Crystal & Symmetry & Functional & ω_p,min [eV] \\
\hline
orthorhombic Y3Am9Th2Br6O18 & No. 63 & ML-r2SCAN & 0.04 \\
tetragonal hafnium titanium silicide Hf5TiSi4 & No. 83 & ML-r2SCAN & 2.47 \\
monoclinic Ba-Ca-Au compound BaCa3Au2 & No. 12 & ML-r2SCAN & 2.12 \\
monoclinic aluminum gallium germanide Al3GaGe & No. 11 & ML-r2SCAN & 6.09 \\
orthorhombic copper selenide Cu2Se3 & No. 62 & ML-r2SCAN+rVV10 & 1.79 \\
TcNi3Ir4 & I4/mmm & ML-r2SCAN & 4.07 \\
tetragonal N4NbNi5 & No. 123 & ML-r2SCAN & 2.58 \\
monoclinic Y-Au-Ga compound Y3Au2Ga4 & No. 12 & ML-r2SCAN & 2.75 \\